Within ML-r2SCAN with HSE06 band edges, P on Si's site in Be2SnSiAs4 (space group I-4) (in the growth that favours it most) (remark: further charges may be stable) is found to have a midgap formation energy of 1.06 eV.
Ga_i in rhodium sesquioxide (Rh2O3) (space group Pbcn) (growth conditions most conducive to defect formation) was studied in ML-r2SCAN with HSE06 band edges (remark: further charges may be stable), where its midgap formation energy equals 5.29 eV.
Within ML-r2SCAN with HSE06 band edges, O_i in Mg2Co3O8 (space group R-3m) (growth conditions most conducive to defect formation) (remark: further charges may be stable) is found to have a midgap formation energy of 2.73 eV.
Within ML-r2SCAN with HSE06 band edges, Cl_O in Ba2ZrO4 (space group I4/mmm) (growth conditions most conducive to defect formation) (remark: further charges may be stable) is found to have a midgap formation energy of -0.06 eV.
Ir on O's site in Ba3MgSb2O9 (space group P63/mmc) (in the growth that favours it most) was studied in ML-r2SCAN with HSE06 band edges (remark: further charges may be stable), where its midgap formation energy equals 4.18 eV.
Within ML-r2SCAN with HSE06 band edges, H_i in BaSr4Au2O8 (space group I4/mmm) (growth conditions most conducive to defect formation) (remark: further charges may be stable) is found to have a midgap formation energy of 1.05 eV.
Within ML-r2SCAN+rVV10 with HSE06 band edges, Zr on Mg's site in MgTe (space group F-43m) (in the growth that favours it most) (remark: further charges may be stable) is found to have a midgap formation energy of 1.49 eV.
La_Ga in Ga2GeSe (space group I-42d) (growth conditions most conducive to defect formation) was studied in ML-r2SCAN with HSE06 band edges (remark: further charges may be stable), where its midgap formation energy equals 2.98 eV.
Within ML-r2SCAN with HSE06 band edges, Sb_Li in LiCaAs (space group Pnma) (growth conditions most conducive to defect formation) (remark: further charges may be stable) is found to have a midgap formation energy of 2.11 eV.
Within an ML model of the study of a defect (r2SCAN+rVV10, against HSE06's band edges), interstitial N in Bi2GeS4 (space group R-3m) (remark: further charges may be stable) is found to have a formation energy of the defect with the Fermi level at mid-gap, under growth conditions that favour it of 2.45 eV.
Si_As in magnesium arsenide (Mg3As2) (space group P-3m1) was studied in an ML model of the study of a defect (r2SCAN+rVV10, against HSE06's band edges) (remark: further charges may be stable), where its formation energy of the defect with the Fermi level at mid-gap, under growth conditions that favour it equals 0.64 eV.
Li_Hg in MgHgZn2S4 (space group I-42m) (growth conditions most conducive to defect formation) was studied in ML-r2SCAN with HSE06 band edges (remark: further charges may be stable), where its midgap formation energy equals 0.12 eV.